Machine-learning estimates, not calculations

ML-r2SCAN+rVV10 gives a film of P6_3mc CdSe (10-10) on R-3m Bi2Se3 (0001) an interfacial work of separation of 0.3 J/m2. ML-r2SCAN+rVV10 gives TiAl (101) on a corundum-structured In2O3 (11−20) substrate (remark: this method failed a lab check: a work of adhesion's change between two substrates) an interfacial work of separation of 3.3 J/m2. ML-r2SCAN+rVV10 predicts that Pm-3m LaPb3(110) on P63/mmc Ru(0001) has an interfacial work of separation of 2.6 J/m2. ML-r2SCAN+rVV10 predicts that a film of Fm-3m Rh2P (110) on Pnma Pt2Ge3 (100) has an interfacial work of separation of 2.6 J/m2. ML-r2SCAN+rVV10 predicts that a film of Cmcm TiSi2 (010) on Cmc2_1 K2S3 (010) (remark: this method failed a lab check: work of separation) has an interfacial work of separation of 2.1 J/m2. ML-r2SCAN+rVV10 predicts that Fm-3m ZrB12(100) on P6/mmm LaCu2(10-11) has an interfacial work of separation of 3.1 J/m2. ML-r2SCAN+rVV10 gives Fm-3m DyH2(110) on R-3c Ga2O3(01-12) (remark: this method failed a lab check: work of separation) an interfacial work of separation of 2.1 J/m2. ML-r2SCAN+rVV10 gives a film of P6_3/mmc Ti2GaN (0001) on Pm-3m Cu3Au (100) an interfacial work of separation of 4.6 J/m2. ML-r2SCAN+rVV10 predicts that I41/amd MoB(001) on P63/mmc GaS(0001) (remark: this method failed a lab check: work of separation) has an interfacial work of separation of 0.8 J/m2. ML-r2SCAN+rVV10 gives a film of Fm-3m ScN (100) on P4_2/mnm GeO2 (100) an interfacial work of separation of 0.8 J/m2. ML-r2SCAN+rVV10 predicts that a film of Fm-3m Ag (100) on Pm-3m Cu3Au (100) has an interfacial work of separation of 2.8 J/m2. ML-r2SCAN+rVV10 predicts that a film of P4/mmm BaNb4O6 (001) on P4/mmm TiAlN2 (001) [rock salt (100)] has an interfacial work of separation of 3 J/m2. ML-r2SCAN+rVV10 gives Cmcm Fe3Al2Si4(001) on P63/mmc Ru(0001) an interfacial work of separation of 4.8 J/m2. ML-r2SCAN+rVV10 gives a film of Fm-3m Co2FeGa (111) on F-43m GaAs (111)A (remark: this method failed a lab check: work of separation) an interfacial work of separation of 2.9 J/m2. ML-r2SCAN+rVV10 gives a film of Cmcm TiSi2 (010) on Pm-3n V3Sn (100) an interfacial work of separation of 4.2 J/m2. ML-r2SCAN+rVV10 predicts that Pm-3m YbHg(110) on Fd-3m LaNi2(111) has an interfacial work of separation of 1.9 J/m2. ML-r2SCAN+rVV10 predicts that a film of I4/mmm MoSi2 (001) on Fm-3m ScSe (100) has an interfacial work of separation of 1.9 J/m2. ML-r2SCAN+rVV10 predicts that P63/mmc Ti(0001) on Fm-3m KBr(110) (remark: this method failed a lab check: work of separation) has an interfacial work of separation of 0.6 J/m2. ML-r2SCAN+rVV10 gives a film of P2_1/m Ir4Si5 (100) on Fm-3m SnF3 (111) (remark: this method failed a lab check: work of separation) an interfacial work of separation of 1.2 J/m2. ML-r2SCAN+rVV10 predicts that Fm-3m ZrN(100) on Pm-3m SrZrO3(100) (remark: this method failed a lab check: work of separation) has an interfacial work of separation of 1.6 J/m2. ML-r2SCAN+rVV10 gives a film of Pm-3m SrTl (100) on F-43m SiC (100) (remark: this method failed a lab check: work of separation) an interfacial work of separation of 3.3 J/m2. ML-r2SCAN+rVV10 gives a film of I4_1/amd Sn (110) on Pm-3m ErMg (111) an interfacial work of separation of 2.6 J/m2. ML-r2SCAN+rVV10 gives P63/mmc Ti(10-10) on P3121 Te(10-10) (remark: this method failed a lab check: work of separation) an interfacial work of separation of 3.1 J/m2. ML-r2SCAN+rVV10 gives a film of P4/mmm CoPt (001) on Fd-3m YPt2 (110) an interfacial work of separation of 4 J/m2.